Estimates, from a fitted model

For each compound: ML-estimated melting point [K]; ML-estimated Debye temperature Θ_D [K]; ML-estimated volume per atom [Å³ per atom]; ML-estimated thermal conductivity κ [W m⁻¹ K⁻¹]
SbI$_5$ is 424 98.6 44.0 0.486
MoCl$_6$ is 394 170 25.9 1.47
tetragonal MnIO$_3$ (P4$_2$/n, No. 86) is 1068 275 15.04 1.85
Tl$_2$GeSi$_3$O$_9$ is 1241 411 13.90 1.89
RbYAg$_4$ is 965 170 25.0 28.0
Rb$_2$CsInF$_6$ is 1250 220 20.4 1.16
K2PdSeF8 is 627 220 16.25 1.05
Rb$_3$CoBr$_5$ is 767 137 34.9 0.75
Co0.17Pt0.83 (Fm-3m) is 1711 263 14.47 44.0
Dy$_{26}$Fe$_8$Al$_9$ is 1149 227 24.0 1.16
K$_3$YCl$_6$ is 980 207 30.9 1.37
YSBr is 1500 209 28.7 2.85
TbV$_2$Fe$_{10}$ is 1512 395 13.19 10.1
CuGdBr$_4$ is 844 151 28.6 0.66
Ba$_{13}$Y$_2$Zn is 919 120 54.8 2.97
ScCo$_2$As is 1683 402 13.53 11.8
Na$_3$H$_5$N$_2$OCl is 623 328 12.54 2.15
KTmO2 (R-3m) is 2222 403 15.55 5.6
GeCoPt is 1227 271 13.41 5.4
monoclinic SbTeI$_3$F$_6$ (P2$_1$/c, No. 14) is 477 134 24.9 0.73
tetragonal Cs$_5$Pt$_{19}$ (I4/m, No. 87) is 1654 177 21.7 16.3
LiEuF$_4$ is 1202 357 12.19 3.55
Yb$_3$Ge$_5$ is 1331 255 21.1 9.2
Al$_2$FeS$_4$ is 1482 366 19.05 2.80